{"formula": "Cu₆Hg₃Al₄S₁₂", "sg": "R3, rhombohedral", "case": "V_S defect, in the growth that favours it most", "xc": "ML-r2SCAN with HSE06 band edges", "remark": "further charges may be stable", "formation energy (EF = Eg/2) [eV]": 1.4}
{"formula": "AlLiS2", "sg": "Pnma", "case": "Hf on Li's site, in the growth that favours it most", "xc": "ML-r2SCAN+rVV10 with HSE06 band edges", "remark": "further charges may be stable", "formation energy (EF = Eg/2) [eV]": 1.3}
{"formula": "Ca₃MgPtO₆", "sg": "R3̄c, rhombohedral", "case": "V_Mg defect, in the growth that favours it most", "xc": "ML-r2SCAN with HSE06 band edges", "remark": "further charges may be stable", "formation energy (EF = Eg/2) [eV]": -0.2}
{"formula": "Sr₇Hf(GdO₃)₆", "sg": "R3̄, rhombohedral", "case": "Na_Sr defect, in the growth that favours it most", "xc": "ML-r2SCAN with HSE06 band edges", "remark": "further charges may be stable", "formation energy (EF = Eg/2) [eV]": -0.2}
{"formula": "Pa2Fe8TeP26", "sg": "P21212", "case": "Pd on P's site, in the growth that favours it most", "xc": "ML-r2SCAN with HSE06 band edges", "remark": "further charges may be stable", "formation energy (EF = Eg/2) [eV]": 2.1}
{"formula": "K₃Ag(SO₄)₂", "sg": "P3̄m1, trigonal", "case": "V_S defect, in the growth that favours it most", "xc": "ML-r2SCAN with HSE06 band edges", "remark": "further charges may be stable", "formation energy (EF = Eg/2) [eV]": 3.8}
{"formula": "GeP₂ (germanium diphosphide)", "sg": "Pbam, orthorhombic", "case": "O_P defect, in the growth that favours it most", "xc": "ML-r2SCAN+rVV10 with HSE06 band edges", "remark": "further charges may be stable", "formation energy (EF = Eg/2) [eV]": 2.0}
{"formula": "AgBiSCl₂", "sg": "Cmcm, orthorhombic", "case": "Sr_Ag defect, in the growth that favours it most", "xc": "ML-r2SCAN with HSE06 band edges", "remark": "further charges may be stable", "formation energy (EF = Eg/2) [eV]": 1.0}
{"formula": "LuTa₃O₉", "sg": "P2₁/m, monoclinic", "case": "Cdᵢ defect", "xc": "an ML model of the study of a defect (r2SCAN, against HSE06's band edges, with one trapped carrier's self-interaction removed)", "remark": "further charges may be stable", "defect formation energy at mid-gap under the most favorable growth conditions [eV]": -1.2}
{"formula": "Ca₂Ag₃AsO₆", "sg": "Fddd, orthorhombic", "case": "W_Ag defect, in the growth that favours it most", "xc": "ML-r2SCAN with HSE06 band edges", "remark": "further charges may be stable", "formation energy (EF = Eg/2) [eV]": 5.8}
{"formula": "CaZnGe₂P₄", "sg": "I4̄, tetragonal", "case": "Niᵢ defect", "xc": "an ML model of the study of a defect (r2SCAN, against HSE06's band edges)", "remark": "further charges may be stable", "defect formation energy at mid-gap under the most favorable growth conditions [eV]": 1.4}
{"formula": "HfO₂ (hafnium oxide)", "sg": "P2₁/c, monoclinic", "case": "Sc_Hf defect", "xc": "an ML model of the study of a defect (r2SCAN, against HSE06's band edges, with one trapped carrier's self-interaction removed)", "remark": "further charges may be stable", "defect formation energy at mid-gap under the most favorable growth conditions [eV]": -0.2}
{"formula": "InO (indium monoxide)", "sg": "I4/mmm, tetragonal", "case": "Cd_In defect", "xc": "an ML model of the study of a defect (r2SCAN, against HSE06's band edges, with one trapped carrier's self-interaction removed)", "remark": "further charges may be stable", "defect formation energy at mid-gap under the most favorable growth conditions [eV]": 1.5}
{"formula": "wurtzite-stannite Cu₂HgSiS₄", "case": "Zr_Cu defect, in the growth that favours it most", "xc": "ML-r2SCAN with HSE06 band edges", "remark": "further charges may be stable", "formation energy (EF = Eg/2) [eV]": 2.7}
{"formula": "Cs₃Ga₁₃As₁₀", "sg": "P4₂/mmc, tetragonal", "case": "Hᵢ defect", "xc": "an ML model of the study of a defect (r2SCAN, against HSE06's band edges)", "remark": "further charges may be stable", "defect formation energy at mid-gap under the most favorable growth conditions [eV]": 1.3}
{"formula": "GeO (germanium monoxide)", "sg": "Pbcm, orthorhombic", "case": "V_O defect, in the growth that favours it most", "xc": "ML-r2SCAN with HSE06 band edges", "remark": "further charges may be stable", "formation energy (EF = Eg/2) [eV]": 1.4}